Approximate values from a learned model for real and hypothetical materials (not simulated directly).

According to ML-DFT-r2SCAN, monoclinic Cu3In2ZnMg10Sr4 in Pm has an estimated band gap of 0.00 eV.